Crystal  Theory  Remark  Result
a-SiZrO4/GaSb  ML-r²SCAN with hybrid band edges  a learned potential made the glass; this method failed a lab check  conduction-edge offset (insulator relative to the semiconductor) 2.61 eV
hexagonal Nb3Se4 (10-10)/tetragonal PtS (101) Schottky contact  ML-r²SCAN+rVV10 with HSE06 band edges  this method failed a lab check  n-type barrier height 0.77 eV